Read every value below as a machine-learned estimate of what the stated method would give, not as a calculation or measurement. Some random noise has been added.

At the ML-HSE06 level, the trap binding energy (last interstitial only, all species neutral, positive if trapped) for the Ag interstitial trapped by a vacant site bordered by three Sn in substitutional positions in elemental silicon is 2.7 eV.
ML-HSE06 predicts the interstitial trapping energy for the complex formed when an interstitial B atom joins a dopant-vacancy complex of composition P2V in Si-I (remark: all defects neutral) to be 6.0 eV.
If ML-HSE06 is used for a dopant-vacancy complex of composition S2B2V in diamond-cubic Ge (Fd-3m, #227), the resulting full dissociation energy (cost of separating the cluster into a vacancy and individual dopants, all neutral) is 5.1 eV.
For a vacancy decorated with two Mg on adjacent substitutional sites in Si after capturing the Cr_i defect (remark: all defects neutral), the incremental interstitial binding energy at the ML-HSE06 level of theory is 2.47 eV.
When Pd on Si's site next to interstitial Ta in zinc-blende SiGe (F-43m, an ordered alloy) is treated with ML-HSE06, the pair binding energy (neutral pair from neutral constituents, positive = bound) is 2.00 eV.
The ML-HSE06 functional places the vacancy-dopant cluster binding energy (amount by which the neutral cluster lies below all its isolated neutral parts) for the Be2NV cluster in diamond-cubic Ge (Fd-3m) at about 3.0 eV.
For an interstitial N atom attached to the Se2V complex in silicon, the ML-HSE06 sequential binding energy (energy with which the preformed neutral cluster holds one further neutral interstitial) is 2.9 eV.
The ML-HSE06 prediction for the complex binding energy for neutral defects (energy cost of separating the pair) of the H_i-S_Si associate in zinc-blende SiGe (F-43m, chemically ordered alloy) is 1.3 eV.
What does ML-HSE06 give for the binding energy (positive if they attract) (between neutral defects) of interstitial Au next to interstitial O in diamond-cubic Ge (Fd-3m)? 0.7 eV.
The ML-HSE06 result for the binding energy (positive = bound) for neutral defects of the (Mo_i + Nb_i) complex in diamond cubic Si (Fd-3m) is 0.8 eV.
Turning to a monovacancy with one Mg substituted in its first shell in α-Ge after capturing a single F interstitial, the ML-HSE06 interstitial binding energy (relative to the existing neutral cluster and a distant neutral interstitial, positive if bound) amounts to about 2.4 eV.
For reference, the ML-HSE06 association energy for neutral defects (> 0 is attractive) for Se on Ge's site next to interstitial Cr in zinc-blende SiGe (F-43m, an ordered alloy) is 0.8 eV.
The binding energy of the complex (energy released on pairing) for neutral defects that ML-HSE06 assigns to Ni on a lattice site neighboring Ru in an interstitial position in diamond cubic Si (Fd-3m) is 1.6 eV.
According to ML-HSE06, the association energy (neutral pair from neutral constituents, isolated defects minus complex) for a Cl–Cl defect pair (Cl_{Ge}–Cl_{i}) in diamond-cubic Ge (#227) equals about 2.2 eV.
As for the Pt interstitial bound to the Mg3V cluster in elemental silicon, the incremental binding energy (separate cluster and interstitial minus the combined complex, all neutral) with ML-HSE06 comes out at 3.23 eV.
For the E$_{b}$ (neutral defects, positive means attraction) for P on Si's site next to interstitial Au in zinc-blende SiGe (F-43m, an ordered alloy), the ML-HSE06 value is about 0.56 eV.
ML-HSE06 | the W–Hf complex (W_i–Hf_i) in α-germanium | E_bind for neutral defects (isolated defects minus complex) | about 1.77 eV
Q: What is the ML-HSE06 total neutral-cluster binding energy for the vacancy-centred ZnSnV cluster in Si? A: 2.97 eV.
